Within ML-HSE06+SOC, the junction between AlAs$_{1-x}$Sb$_x$ (x = 0.875) and In$_{0.1875}$Al$_{0.3125}$Ga$_{0.5}$As (substrate: GaAs(001)) (remark: this method failed a lab check) is found to have an E$_c$(second layer) - E$_c$(first layer) of 0.1 eV.

Within ML-HSE06+SOC, In0.375Ga0.625N/In0.25Al0.4375Ga0.3125N on GaN(0001) (remark: this method failed a lab check) is found to have an E$_c$(second layer) - E$_c$(first layer) of 0.8 eV.

CdO/Cd0.125Zn0.875O on MgO(10−10) was studied in ML-HSE06+SOC (remark: this method failed a lab check), where its E$_c$(second layer) - E$_c$(first layer) equals 0.8 eV.

Within ML-HSE06+SOC, the junction between Si$_{1-x}$Ge$_x$ (x = 0.21875) and Si$_{1-x}$Ge$_x$ (x = 0.125) (substrate: Si(001)) (remark: this method failed a lab check) is found to have an E$_c$(second layer) - E$_c$(first layer) of 0.0 eV.

the junction between In$_x$Al$_{1-x}$As (x = 0.5) and Hg$_{0.5}$Mg$_{0.5}$S$_{0.625}$Te$_{0.375}$ (substrate: GaSb(001)) was studied in ML-HSE06+SOC (remark: this method failed a lab check), where its E$_c$(second layer) - E$_c$(first layer) equals -0.3 eV.

In0.8125Al0.1875P/Cd0.5Mg0.5S0.9375Te0.0625 on ZnSe(110) was studied in ML-HSE06+SOC (remark: this method failed a lab check), where its E$_c$(second layer) - E$_c$(first layer) equals -0.2 eV.

the junction between In$_{0.0625}$Al$_{0.9375}$As$_{0.25}$P$_{0.75}$ and In$_x$Ga$_{1-x}$As (x = 0.125) (substrate: GaSb(001)) was studied in ML-HSE06+SOC (remark: this method failed a lab check), where its E$_c$(second layer) - E$_c$(first layer) equals -0.4 eV.

the junction between AlSb and Al$_{0.125}$Ga$_{0.875}$As$_{0.3125}$Sb$_{0.6875}$ (substrate: GaSb(110)) was studied in ML-HSE06+SOC (remark: this method failed a lab check), where its E$_c$(second layer) - E$_c$(first layer) equals -0.8 eV.

the junction between AlAs$_{1-x}$Sb$_x$ (x = 0.9375) and In$_{0.75}$Ga$_{0.25}$As$_{0.5625}$Sb$_{0.4375}$ (substrate: Cd$_{0.125}$Mg$_{0.875}$Se(110)) was studied in ML-HSE06+SOC (remark: this method failed a lab check), where its E$_c$(second layer) - E$_c$(first layer) equals -0.7 eV.

Hg0.25Zn0.75Se0.9375Te0.0625/Al0.25Ga0.75P0.25Sb0.75 on InP(001) was studied in ML-HSE06+SOC (remark: this method failed a lab check), where its E$_c$(second layer) - E$_c$(first layer) equals 0.8 eV.

the junction between Hg$_x$Mg$_{1-x}$Te (x = 0.4375) and In$_x$Al$_{1-x}$Sb (x = 0.875) (substrate: InAs$_{0.25}$Sb$_{0.75}$(001)) was studied in ML-HSE06+SOC (remark: this method failed a lab check), where its E$_c$(second layer) - E$_c$(first layer) equals -0.3 eV.

In0.25Ga0.75P/GaP on InP(001) was studied in ML-HSE06+SOC (remark: this method failed a lab check), where its E$_c$(second layer) - E$_c$(first layer) equals -0.2 eV.

Within ML-HSE06+SOC, Hg0.625Cd0.375Te/Zn0.3125Mg0.6875Te on ZnTe(110) (remark: this method failed a lab check) is found to have an E$_c$(second layer) - E$_c$(first layer) of 1.4 eV.

Within ML-HSE06+SOC, the junction between InAs and In$_{0.5}$Ga$_{0.5}$As$_{0.3125}$Sb$_{0.6875}$ (substrate: GaSb(001)) (remark: this method failed a lab check) is found to have an E$_c$(second layer) - E$_c$(first layer) of 0.5 eV.

Within ML-HSE06+SOC, the junction between AlSb and In$_{0.1875}$Ga$_{0.8125}$As$_{0.1875}$Sb$_{0.8125}$ (substrate: InAs(001)) (remark: this method failed a lab check) is found to have an E$_c$(second layer) - E$_c$(first layer) of -0.7 eV.

the junction between Al$_{0.5625}$Ga$_{0.4375}$As$_{0.9375}$P$_{0.0625}$ and In$_{0.8125}$Al$_{0.0625}$Ga$_{0.125}$P (substrate: GaAs(001)) was studied in ML-HSE06+SOC (remark: this method failed a lab check), where its E$_c$(second layer) - E$_c$(first layer) equals -0.4 eV.